Ga3PO7 (R3m) / ML-r²SCAN / vibrational free energy (50 K): 84.3 meV/atom
triclinic Na4SiO4 (No. 2) / ML-r²SCAN / vibrational free energy (50 K): 66.4 meV/atom